{"compound": "amorphous Ge18S70Sb12", "method": "ML-HSE06", "remark": "a learned potential made the glass", "estimated band gap excluding tail states [eV]": 2.80}
{"compound": "LaNi4In", "space_group": "Cmmm, #65", "method": "ML-r2SCAN", "plasma energy [eV]": 3.57}
{"compound": "C9H11ClAgN6", "space_group": "Pmn21, #31", "method": "ML-r²SCAN+rVV10", "hole effective mass [m₀]": 6.9}
{"compound": "KCu(CO3)2", "space_group": "R-3", "method": "ML-r2SCAN", "bulk modulus [GPa]": 58}
{"compound": "MgAlB3O7", "space_group": "Cmme", "method": "ML-HSE06", "electronic dielectric constant": 2.91}
{"compound": "AuGaF7", "space_group": "P-1", "method": "ML-r²SCAN+U+rVV10", "heat of formation [eV atom⁻¹]": -1.86}
{"compound": "amorphous As55Ge19Te26", "method": "ML-HSE06", "remark": "a learned potential made the glass", "estimated band gap excluding tail states [eV]": 1.46}
{"compound": "Pd2Cu2H", "space_group": "Cmce, #64", "method": "ML-r2SCAN", "heat of formation [eV atom⁻¹]": -0.09}
{"compound": "Ba5Pt2O9", "space_group": "P321", "method": "ML-r2SCAN", "ε(0)": 15.8}
{"compound": "amorphous Si88La12 oxide", "method": "ML-r2SCAN", "remark": "a learned potential made the glass", "form. energy [eV atom⁻¹]": -3.01}
{"compound": "amorphous Al77Si16Y7 oxynitride with 39% N", "method": "ML-r²SCAN+rVV10", "remark": "a learned potential made the glass", "material density [g/cm³]": 3.26}
{"compound": "CaTaAsO6", "space_group": "Pna21, #33", "method": "ML-r²SCANh", "estimated bandgap [eV]": 4.42}